Estimates, from a fitted model

The ML-estimated direct gap of K2ErIrSF7 takes the value 4.50 electronvolts.